Estimates, from a fitted model

Columns: ML-estimated bulk modulus B [GPa]; ML-estimated Young's modulus [gigapascals]; ML-estimated formation enthalpy [eV/atom]; ML-estimated average volume per atom [Å³/atom]; ML-estimated temperature of fusion [kelvins]
Sc₃Al₄Pd₆Ir₂ = 162, 158, -0.9, 15.52, 1783
Ca₂H₃Br = 40.3, 72, -1.1, 15.45, 1192
ZrMn₁.₉₆Rh₀.₀₄ = 143, 191, -0.24, 15.22, 1748
Cu₁.₆₅Bi₀.₃₅O = 75, 39.0, -0.62, 14.43, 1174
IrPbS₃ = 73, 86, -0.44, 20.3, 1278
Al₀.₉₉Nb₃Ga₀.₀₁ = 180, 115, -0.20, 17.40, 2075
BaPt₃B = 136, 141, -0.67, 17.20, 1764
Zr₀.₉₉Nb₀.₀₁C₀.₉₄ = 222, 401, -1.1, 13.24, 3721
Tm₂Sb₃Al = 65, 83, -0.8, 26.9, 1556
Mn2SnP4O16 = 64, 113, -2.2, 12.43, 1235
GeSe₃Pt = 31.5, 44.0, -0.40, 23.4, 1078
TiC₀.₇₈₄Si₀.₁₉₆ = 189, 361, -0.9, 11.43, 2709
Ba₀.₉₂Ni₄Sb₈.₉Sn₃.₁ = 79, 109, -0.32, 23.4, 1108
Sb₉Ge₃Pt₄ = 105, 105, -0.38, 23.4, 1042
Sm1.9Bi0.1Ir2O7 = 198, 191, -2.2, 12.41, 1897
Lu₂Se₃ = 55, 74, -2.0, 27.0, 2003